Estimated by a model fitted to DFT

According to ML-estimated HSE06, a complex of boron at a silicon site and a S_Si substitution in 4H-SiC (remark: shallow levels aren't counted) has a E(+1/0) − E_VBM of 2.34 eV.